# Learned estimates of DFT results

ML-RPBE predicts that the (10-11) surface of Rh2Te3 (space group R-3m) has an E_ads(O) from RPBE of 1.81 eV.

ML-r²SCAN gives the (11-3) surface of Tb3NbTeP2Se2 (space group P1) a r²SCAN ΔE_ads(O) of -1.48 eV.

ML-r²SCAN gives the (111) face of intermetallic Sc6Ga16Al7 (space group Fm-3m) a CO adsorption energy (r2SCAN) of -1.31 eV.

an ML model of the study of adsorption in HSE06 (starting from r2SCAN's structures) gives the (010) face of MoCuB (molybdenum copper boride) (space group Cmcm) a SH adsorption energy (HSE06) of -1.26 eV.

an ML model of the study of adsorption in HSE06 (starting from r2SCAN's structures) gives the (111) face of intermetallic YAgBi (space group F-43m) a NH3 adsorption energy (HSE06) of -1.00 eV.

ML-r²SCAN gives the (0001) face of intermetallic LaPd (space group P63/mmc) a r²SCAN ΔE_ads(H) of -0.73 eV.

ML-r²SCAN gives the (01-1) face of C6H4O2N2 (space group P-1) a H2O adsorption energy (r2SCAN) of -0.59 eV.

ML-RPBE gives the (11-2) face of intermetallic Mg2Pd4Sn3 (space group C2/m) an E_ads(S) from RPBE of -0.90 eV.

an ML model of the study of adsorption in HSE06+D4 (starting from r2SCAN's structures) predicts that the (10-10) face of Mg7BAsN4 (space group P-6) has a ΔE_H* (HSE06+D4) of -0.57 eV.

an ML model of the study of adsorption in HSE06 (starting from r2SCAN's structures) gives the (001) face of intermetallic Pd3Ir (space group Pmmn) a HSE06 adsorption energy of S of -1.72 eV.

an ML model of the study of adsorption in HSE06 (starting from r2SCAN's structures) predicts that the (051) surface of Ce2Np2S7 (space group Imm2) has a HSE06 adsorption energy of O of 0.02 eV.

ML-RPBE gives the (001) face of Bi2TaSc2La2CaN2 (space group I4/mmm) an E_ads(Cl) from RPBE of -2.32 eV.

ML-BEEF-vdW, on RPBE's structures predicts that the (110) surface of Fe (space group Im-3m) has a BEEF-vdW nitrogen adsorption energy E_ads of -1.02 eV.

an ML model of the study of adsorption in HSE06 (starting from r2SCAN's structures) predicts that the (110) surface of TiV5C3 (space group C2/m) has a HSE06 adsorption energy of O of -2.81 eV.

ML-r²SCAN gives the (001) surface of NdCu2Ge2 (space group I4/mmm) a r²SCAN ΔE_ads(F) of -2.59 eV.

ML-r²SCAN gives the (201) surface of Al4CuSi (space group P21/m) a r²SCAN ΔE_ads(H) of -0.19 eV.

ML-RPBE predicts that the (10-1) surface of Mg3Hg2Se5 (space group C2) has an E_ads(Cl) from RPBE of 0.15 eV.

an ML model of the study of adsorption in HSE06 (starting from r2SCAN's structures) predicts that the (010) face of TiCr2FeRa2O8 (space group Pmn21) has a HSE06 adsorption energy of H of -0.40 eV.

ML-r²SCAN predicts that the (10-1) face of Au3S2 (gold sulfide) (space group P21/m) has a r²SCAN ΔE_ads(H) of -0.03 eV.

ML-RPBE predicts that the (10-14) face of Hf5MnCoN4 (hafnium manganese cobalt nitride) (space group R-3m) has a RPBE adsorption energy of CO of -1.84 eV.

an ML model of the study of adsorption in HSE06+D4 (starting from r2SCAN's structures) gives the (10-10) face of Zr5Bi3N (zirconium bismuth nitride) (space group P63/mcm) a ΔE_F* (HSE06+D4) of -2.48 eV.

an ML model of the study of adsorption in HSE06 (starting from r2SCAN's structures) gives the (001) face of barium germanate (space group Pnma) a HSE06 adsorption energy of H of 1.24 eV.

an ML model of the study of adsorption in HSE06+D4 (starting from r2SCAN's structures) gives the (100) face of zinc ferrite (space group Fd-3m) a ΔE_H* (HSE06+D4) of -1.33 eV.

ML-RPBE predicts that the (211) surface of Ca2Y6BiSe7 (space group Fm-3m) has an E_ads(N) from RPBE of -0.30 eV.

ML-RPBE gives the (111) face of intermetallic CeIr2 (space group Fd-3m) a RPBE adsorption energy of CO of -2.47 eV.

ML-r²SCAN predicts that the (211) face of Ta3Mn3N (tantalum manganese nitride) (space group I41md) has a r²SCAN ΔE_ads(F) of -2.47 eV.

ML-r²SCAN predicts that the (001) face of Sr4AsPCl2 (space group P2/m) has a r²SCAN ΔE_ads(H) of 0.51 eV.

an ML model of the study of adsorption in HSE06 (starting from r2SCAN+rVV10's structures) predicts that the (010) face of PtSnTe (platinum tin telluride) (space group Pca21) has a HSE06 adsorption energy of S of 0.63 eV.

an ML model of the study of adsorption in HSE06 (starting from r2SCAN's structures) gives the (112) face of intermetallic AlCoSn5 (space group P4/mmm) a CO adsorption energy (HSE06) of -1.32 eV.

ML-r²SCAN gives the (010) face of Mg14Ni4WO22 (magnesium nickel tungsten oxide) (space group P21/c) a r²SCAN ΔE_ads(O) of 2.03 eV.

an ML model of the study of adsorption in HSE06+D4 (starting from r2SCAN's structures) predicts that the (210) face of gadolinium manganite (space group Pnma) has a HSE06-D4 adsorption energy of NH3 of -1.22 eV.

ML-r²SCAN gives the (110) face of MgZnPd2C2 (magnesium zinc palladium carbide) (space group F-43m) a NH3 adsorption energy (r2SCAN) of -1.12 eV.